Machine-learning estimates, not calculations

film of tetragonal SnF4(001) on cubic GeTe(100)
functional: ML-estimated r2SCAN+rVV10
interface separation energy: 0.3 J m-2

film of hexagonal BeO(0001)A on antifluorite K2S(111)
functional: ML-estimated r2SCAN+rVV10
interface separation energy: 0.91 J m-2

I4/mmm In(101) on P-421c Pd4S(001)
functional: ML-estimated r2SCAN+rVV10
interface separation energy: 3.06 J m-2

film of hexagonal Pd2Ge(11-21) on monoclinic Nb2O5(100)
functional: ML-estimated r2SCAN+rVV10
remark: this method failed a lab check: work of separation
interface separation energy: 0.96 J m-2

film of cubic BaNbO3(100) on fcc Au(111)
functional: ML-estimated r2SCAN+rVV10
interface separation energy: 1.8 J m-2

film of anti-ThCr2Si2-type Gd2BiO2(001) on cubic Cu3Au(111)
functional: ML-estimated r2SCAN+rVV10
interface separation energy: 2.53 J m-2

Fm-3m Pb(100) on Pm-3m ZrIr3(100)
functional: ML-estimated r2SCAN+rVV10
interface separation energy: 2.91 J m-2

film of hexagonal Zn(0001) on tetragonal CrO2(101)
functional: ML-estimated r2SCAN+rVV10
interface separation energy: 1.76 J m-2

baddeleyite-type ZrO2(001)/Pb(001) interface
functional: ML-estimated r2SCAN+rVV10
remark: this method failed a lab check: a work of adhesion's change between two substrates
work of interfacial separation per unit area: 0.47 J m-2

film of rutile IrO2(101) on β-Ta2N(11-2-1)
functional: ML-estimated r2SCAN+rVV10
interface separation energy: 4.87 J m-2

film of trigonal PtSe2(0001) on hexagonal SrPd5(10-10)
functional: ML-estimated r2SCAN+rVV10
interface separation energy: 1.41 J m-2

film of orthorhombic Nb3B4(001) on orthorhombic V6Si5(011)
functional: ML-estimated r2SCAN+rVV10
interface separation energy: 4.38 J m-2

film of orthorhombic Ag3Sn(001) on bcc V(110)
functional: ML-estimated r2SCAN+rVV10
interface separation energy: 3.15 J m-2

film of cubic LaPd3(100) on orthorhombic PbZrO3(001)
functional: ML-estimated r2SCAN+rVV10
remark: this method failed a lab check: work of separation
interface separation energy: 2.35 J m-2

film of orthorhombic AuSn4(010) on rock-salt TbAs(100)
functional: ML-estimated r2SCAN+rVV10
interface separation energy: 0.85 J m-2

film of cubic LaPd3(110) on hexagonal Hf(10-11)
functional: ML-estimated r2SCAN+rVV10
interface separation energy: 3.89 J m-2